ML estimates (not simulated directly).

| formula | symmetry | theory | total DOS at the Fermi energy calculated with SOC [per eV per atom] |
|---|---|---|---|
| Sb5Al2O12 | Cmc21 | ML-r²SCAN | 0.113 |